La2IrAg (Pnma, orthorhombic)
functional: ML-r2SCAN
reflectance (λ = 550 nm): 47.0 %

C14H9RhOS (P2_1, monoclinic)
functional: ML-r²SCAN+rVV10
density of states effective mass for electrons: 6.7 m_0

Ba16Re6O37 (Cm, monoclinic)
functional: ML-r²SCAN with spin–orbit coupling
magnitude of the valence-band spin splitting: 0.17 meV

Si18H12FNO3 (P-1, triclinic)
functional: ML-r²SCAN+rVV10 shifted to the HSE06 gap
optical absorption coefficient for vertical transitions at a wavelength of 589 nm: 0.1 per μm

Ag2Mg4AlSn3 (P-4m2, tetragonal)
functional: ML-r2SCAN
ε2^inter(1.5 eV): 22.6

FeSbPbF4 (F-43m, cubic)
functional: ML-r²SCAN+rVV10
relative change in magnetic moment per unit volumetric strain, (dM/M)/(dV/V): 0.09

Sr2AlBi4 (Pmm2, orthorhombic)
functional: ML-r²SCAN+rVV10
ħω_p (intraband, unscreened): 4.36 eV

TmZnCu2P3 (P-3m1, trigonal)
functional: ML-r2SCAN
ε2^inter(1.5 eV): 11.4